* tetragonal Au3Cr3VZn (I4/mmm): ML-r²SCAN net magnetization 0.001 Bohr magnetons per atom
* monoclinic Ge2LaSn2 (P21/m): ML-r²SCAN ε_2^inter(5 eV) 6.95
* monoclinic AgK2LiSnTe4 (C2): ML-r2SCAN+rVV10 shifted to the HSE06 gap long-wavelength limit of the optical refractive index n_∞ 2.62
* K3Ca2O5 (P21/c), at 300 K: ML-r²SCAN phonon frequency below which 90% of the heat is carried 179 cm^-1
* cubic CaF3K (Pm-3m): ML-r2SCAN shifted to the HSE06 gap refractive index at 589 nm 1.40
* monoclinic Ag5N3TaZn2Zr2 (P2/m): ML-r²SCAN average speed of sound 2.65 km/s
* HgCdI4 (P-4m2): ML-r2SCAN+rVV10 shifted to the HSE06 gap direct absorption onset at α = 1 μm⁻¹ 2.49 eV
* orthorhombic Au9MoSn4Zn2 (Pmn21): ML-r²SCAN shear sound velocity 1.35 km/s